Properties predicted by machine learning for real and hypothetical materials (not calculations).

HfCrMn (Pm, monoclinic), Cr and Hf on each other's sites, charge: 0
functional: ML-DFT (r2SCAN)
defect formation energy E_form of a closely spaced antisite pair: 1.39 eV

(010)-oriented La6PtN4 surface (Cmcm, orthorhombic)
functional: ML-DFT (r2SCAN)
γ_surf: 0.75 J/m²

ZnTe(110)/Ag2BaSnSe4(010)
functional: ML-r2SCAN+rVV10
remark: this method failed a lab check
interfacial work of separation: 0.41 J/m²

amorphous B0.42Si0.33Al0.21Pb0.04O1.645
functional: ML-r2SCAN with HSE06's shift
remark: a learned potential made the glass; this method failed a lab check
predicted optical band gap (Tauc): 6.22 eV

Li2Mg2(SO4)3 (Pbcn, orthorhombic), Nb_O
functional: ML-r2SCAN with HSE06 band edges
remark: further charges may be stable
(-/0) charge transition level above the VBM: 5.22 eV

CaAg3Sb2 (C2/m, monoclinic), neutral V_Ca, in the calcium-rich limit
functional: ML-DFT (r2SCAN)
formation energy: 2.97 eV

BaNiO3(10-10)/WS2(0001) interface
functional: ML-r2SCAN+rVV10 with HSE06 band edges
barrier height for holes going from BaNiO3 to WS2: -0.38 eV

(001)-oriented In2Pt7Ag surface (C2/m, monoclinic)
functional: ML-RPBE
RPBE-calculated hydrogen adsorption energy ΔE_H*: -0.33 eV